monoclinic C2H4LiO5P [P21/c] by ML-r²SCAN+rVV10 shifted to the HSE06 gap => direct absorption at 589 nm 0.0 per μm
Sn4H6Bi4O7 [P-1] by ML-r²SCAN+rVV10 shifted to the HSE06 gap => direct absorption at 589 nm 0.4 per μm
monoclinic AgInCd6Cl15 [P21/c] by ML-r²SCAN+rVV10 shifted to the HSE06 gap => direct absorption at 589 nm 0.0 per μm
orthorhombic In2Sr3N4 [Pnna] by ML-r²SCAN shifted to the HSE06 gap => direct absorption at 589 nm 2.6 per μm
cubic Pb2In2O7 [Fd-3m] by ML-r²SCAN shifted to the HSE06 gap => direct absorption at 589 nm 1.7 per μm
monoclinic C4O3F5 [Pc] by ML-r²SCAN+U shifted to the HSE06 gap => direct absorption at 589 nm 0.0 per μm
orthorhombic V3NbO8 [Immm] by ML-r²SCAN+U shifted to the HSE06 gap => direct absorption at 589 nm 3.0 per μm
rhombohedral ScAg2RbCl6 [R3] by ML-r²SCAN+rVV10 shifted to the HSE06 gap => direct absorption at 589 nm 0.0 per μm
tetragonal Tl2GeI2Cl2 [I4/mmm] by ML-r²SCAN+rVV10 shifted to the HSE06 gap => direct absorption at 589 nm 1.8 per μm
monoclinic InSrOF3 [P21/c] by ML-r²SCAN shifted to the HSE06 gap => direct absorption at 589 nm 0.0 per μm
rhombohedral PbK2GeBr6 [R3] by ML-r²SCAN shifted to the HSE06 gap with spin–orbit coupling => direct absorption at 589 nm 2.1 per μm
tetragonal Bi4Pt4Hf3 [I-42m] by ML-r²SCAN shifted to the HSE06 gap => direct absorption at 589 nm 43.3 per μm
InGaIrO6 [P-31c] by ML-r²SCAN shifted to the HSE06 gap => direct absorption at 589 nm 27.6 per μm
monoclinic Be2K2AsP [Cm] by ML-r²SCAN+rVV10 shifted to the HSE06 gap => direct absorption at 589 nm 0.0 per μm
tetragonal Sr2K2CsCl7 [I4/mmm] by ML-r²SCAN+rVV10 shifted to the HSE06 gap => direct absorption at 589 nm 0.0 per μm
jalpaite (CuAg3S2) by ML-r²SCAN shifted to the HSE06 gap => direct absorption at 589 nm 4.8 per μm